ML-r²SCAN+rVV10 gives L10 MnPt(001) on top of monoclinic AlGa3N4(010) [wurtzite (11-20)] (remark: this method failed a lab check) a work of separation (WoS) of 2.46 J/m^2.
ML-r²SCAN+rVV10 with HSE06 band edges gives Pa-3 PdSb2(100) on P42/mnm FeGa3(001), fit 2 (remark: this method failed a lab check) an electron barrier height of 0.46 eV.
ML-r²SCAN+rVV10 gives the Ru(10-11)–InSe monolayer interface a W_ad (unrelaxed) of 3.56 J/m^2.
ML-r²SCAN predicts that Co17Al15 intermetallic (Fm-3m, #225) has a bulk modulus B_0 of 179 GPa.
ML-r²SCAN predicts that yttrium bismuth aluminum oxide (Y5Bi3Al8O24) (R3, #146) has a G-modulus of 108 GPa.
ML-r²SCAN+rVV10 gives Ir(111) deposited on Ta2O5(110) (remark: this method failed a lab check) an interfacial cleavage energy of 1.29 J/m^2.
ML-r²SCAN+U predicts that barium scandium plutonium oxide (Ba2ScPuO6) (Fm-3m, #225) has an effective mass (holes) of 5.5 m_0.
ML-r²SCAN+rVV10 gives melt-quenched amorphous BCN:H (44 at.% B, 34 at.% C, 15 at.% N and 7 at.% H, 2.817 g/cc) (remark: a learned potential made the glass) a modulus of elasticity of 466 GPa.
ML-r²SCAN gives InNi on amorphous HfO2 (remark: a learned potential made the glass) a W_sep (unrelaxed) of 0.51 J/m^2.
ML-r²SCAN+rVV10 with HSE06 band edges predicts that tetragonal CoPt(001)/tetragonal PrOI(001) (remark: this method failed a lab check; 4f levels left out) has an electron barrier height of 1.42 eV.
ML-r²SCAN+rVV10 with HSE06 band edges predicts that the rhombohedral RbSmS2(0001)/tetragonal Tb2O2Te(102) interface, coincidence cell 2 (remark: 4f levels left out) has a barrier height for holes going from RbSmS2 to Tb2O2Te of 1.27 eV.
ML-r²SCAN gives amorphous Al57Lu30Si13 oxynitride with 39% N (remark: a learned potential made the glass) a static relative permittivity of 11.5.
ML-r²SCAN+rVV10 gives Rb4Sb3As3IBrO12 (P-1, #2) a bulk modulus B_0 of 22.7 GPa.
ML-r²SCAN gives a neutral missing Hf atom in ordered HfGe0.5Si0.5 (P21/m, #11) (Hf-rich) a defect formation enthalpy ΔH_f of 2.96 eV.
ML-r²SCAN gives SrIrSn4 intermetallic (Cmcm, #63) an unscreened plasma frequency of 4.05 eV.
ML-r²SCANh predicts that zirconium tin sulfide (ZrSn15S32) (R-3m, #166) has an estimated electronic band gap of 1.98 eV.
ML-r²SCAN gives a dilute Sn solute in Tm (P63/mmc) a heat of solution with respect to the pure elemental solute of -1.53 eV.
ML-r²SCAN+rVV10 predicts that amorphous Ga55Sn29Mg13Zn3 oxide (remark: a learned potential made the glass) has a modulus of elasticity of 125 GPa.
ML-r²SCAN gives a film of W3N on a-HfO2, with 4.5 O/nm² at the interface (remark: a learned potential made the glass; this method failed a lab check) an effective work function of 4.50 eV.
ML-r²SCAN+rVV10 predicts that ordered Cs1.5Na0.5S (P21/m, #11) has an electron band mass of 0.36 m_0.
ML-r²SCAN gives a neutral missing O atom in alpha-copper diarsenate (O-rich) a defect formation enthalpy ΔH_f of 1.75 eV.
ML-r²SCAN gives Se6PSb (Pm-3, #200) a heat of formation of -0.02 eV per atom.
ML-r²SCAN gives Fe2SeO6 (P21/c, #14) a G-modulus of 81 GPa.
ML-r²SCAN gives the (11-20) surface of Nb7O13N3 (R3m) an E_surf of 0.93 J/m^2.
ML-PBEsol gives the (02-21) surface of ScIn2O2 (R-3m) an E_vac − E_F of 3.74 eV.
ML-r²SCAN+rVV10 with HSE06 band edges gives the pyrite-type RuSe2(100)/tetragonal SnO2(100) interface a barrier height for holes going from RuSe2 to SnO2 of 1.97 eV.
ML-r²SCAN gives a neutral W vacancy in YRuW3 (Pm-3m) (W-rich) a defect formation enthalpy ΔH_f of 1.63 eV.
ML-r²SCAN with hybrid band edges predicts that the SiGe–a-Ta2Zr2O9 interface (remark: a learned potential made the glass; this method failed a lab check) has a conduction-band offset ΔE_c (Ta2Zr2O9 relative to SiGe) of 1.21 eV.
ML-r²SCAN predicts that Zr6PtGa (P4/mmm) has an unscreened plasma frequency of 3.40 eV.
ML-r²SCAN+rVV10 predicts that the Pb(110)–antimonene monolayer interface has a W_ad (unrelaxed) of 0.45 J/m^2.
ML-HSE06 with spin–orbit coupling predicts that the AlAs1−xPx (x = 0.3125)/InxAl1−xAs (x = 0.75) heterojunction, pseudomorphic on GaAs(001) (remark: this method failed a lab check) has a barrier height for electrons going from AlAs0.6875P0.3125 to In0.75Al0.25As of -0.22 eV.
ML-LDA predicts that Sm30BeIn4CBi18 (P31m, #157) has a heat of formation of -0.82 eV per atom.